# Surrogate-model predictions

With ML-r2SCAN+rVV10 with HSE06 band edges, we obtain for BiCuS₂(001)/BaF₂(111) a valence band offset (film relative to the substrate) of 3.7 eV.
Calculations on a neutral Ag vacancy defect (Vac_Ag) in AgIrGe (Pnma) (Ag-rich) with ML-r2SCAN meta-GGA yield an energy of formation of 0.4 eV.